Approximate values from a learned model for possibly hypothetical materials

With ML-r2SCAN with HSE06 band edges, we obtain for YPb2 on AlN(10-10) (remark: this method failed a lab check) an electron barrier of 2.36 eV. Calculations on a Ru/6H-SiC(000$\bar{1}$) Schottky junction with ML-r2SCAN with HSE06 band edges (remark: this method failed a lab check) yield an electron barrier of 1.06 eV. With ML-r2SCAN with HSE06 band edges, we obtain for WNi4 on Si(111) (remark: this method failed a lab check) an electron barrier of 0.57 eV. Calculations on RuGa on ZnO(10-10) with ML-r2SCAN with HSE06 band edges (remark: this method failed a lab check) yield an electron barrier of -0.02 eV. With ML-r2SCAN with HSE06 band edges, we obtain for a Pd$_{3}$B/ZnO(0001) Schottky junction (remark: this method failed a lab check) an electron barrier of 0.15 eV. Calculations on a RhGa/CdTe(110) Schottky junction with ML-r2SCAN with HSE06 band edges (remark: this method failed a lab check) yield an electron barrier of 0.21 eV. Calculations on a CaGe$_{2}$/ZnO(10$\bar{1}$0) Schottky junction with ML-r2SCAN with HSE06 band edges (remark: this method failed a lab check) yield an electron barrier of -0.17 eV. With ML-r2SCAN with HSE06 band edges, we obtain for Lu5Si3 on In2AsP(001) (remark: this method failed a lab check) an electron barrier of -0.23 eV. Calculations on YB12 on GaP(110) with ML-r2SCAN with HSE06 band edges (remark: this method failed a lab check) yield an electron barrier of 0.97 eV. Calculations on a V$_{4}$As$_{3}$/ZnO(10$\bar{1}$0) Schottky junction with ML-r2SCAN with HSE06 band edges (remark: this method failed a lab check) yield an electron barrier of -0.10 eV. With ML-r2SCAN with HSE06 band edges, we obtain for a Sc$_{2}$Pt/diamond(100) Schottky junction (remark: this method failed a lab check) an electron barrier of 4.12 eV. Calculations on a ScZn/AlGaN$_{2}$(0001) Schottky junction with ML-r2SCAN with HSE06 band edges (remark: this method failed a lab check) yield an electron barrier of 1.24 eV. With ML-r2SCAN with HSE06 band edges, we obtain for a TiH$_{2}$/Ge(111) Schottky junction (remark: this method failed a lab check) an electron barrier of 0.53 eV. With ML-r2SCAN with HSE06 band edges, we obtain for an YPd$_{3}$/β-Ga$_{2}$O$_{3}$(100) Schottky junction (remark: this method failed a lab check) an electron barrier of 0.25 eV. With ML-r2SCAN with HSE06 band edges, we obtain for a ScAs/H-terminated diamond(100) Schottky junction (remark: this method failed a lab check) an electron barrier of 4.35 eV. With ML-r2SCAN with HSE06 band edges, we obtain for a CoAl/Ga$_{2}$AsSb(110) Schottky junction (remark: this method failed a lab check) an electron barrier of 0.06 eV. Calculations on an YNi$_{3}$/Cd$_{2}$SeTe(001) Schottky junction with ML-r2SCAN with HSE06 band edges (remark: this method failed a lab check) yield an electron barrier of -0.30 eV. Calculations on a LaZn$_{4}$/c-BN(001) Schottky junction with ML-r2SCAN with HSE06 band edges (remark: this method failed a lab check) yield an electron barrier of 3.32 eV. With ML-r2SCAN with HSE06 band edges, we obtain for PdAs2 on AlGaN2(10-10) (remark: this method failed a lab check) an electron barrier of 1.99 eV. Calculations on a V/ZnO(0001) Schottky junction with ML-r2SCAN with HSE06 band edges (remark: this method failed a lab check) yield an electron barrier of -0.56 eV. With ML-r2SCAN with HSE06 band edges, we obtain for a Ti$_{2}$Cu$_{3}$/ZnO(10$\bar{1}$0) Schottky junction (remark: this method failed a lab check) an electron barrier of -0.25 eV. Calculations on a Fe$_{3}$Si/β-Ga$_{2}$O$_{3}$(100) Schottky junction with ML-r2SCAN with HSE06 band edges (remark: this method failed a lab check) yield an electron barrier of 0.28 eV. With ML-r2SCAN with HSE06 band edges, we obtain for a Pt$_{2}$Te$_{3}$/6H-SiC(000$\bar{1}$) Schottky junction (remark: this method failed a lab check) an electron barrier of 1.30 eV. Calculations on ScIn3 on SiGe(001) with ML-r2SCAN with HSE06 band edges (remark: this method failed a lab check) yield an electron barrier of 0.31 eV.